Surrogate-model predictions

Formula	Space group	Case	Functional	Remark	Result
cubic AlAs	-	Mo-on-Al substitution immediately neighbouring the P_Al substitutional defect	ML-HSE06	-	binding energy evaluated at the valence band's top -0.9 eV
alpha-quartz SiO2	-	Cd on Si's site next to interstitial C	surrogate HSE06	-	binding energy of the complex formed via Cd_Si(-1) + C_i(+2) → Cd_Si–C_i(+1) 4.52 eV
hexagonal BN	-	complex of Cd on the B sublattice and the In-on-B substitution at nearest-neighbour separation	ML-estimated HSE06	shallow levels aren't counted	transition level above valence band (0/-1) 2.17 eV
wurtzite GaN	P63mc	single Be interstitial immediately neighbouring a single W atom replacing Ga	surrogate HSE06	-	E_B (neutral) 1.16 eV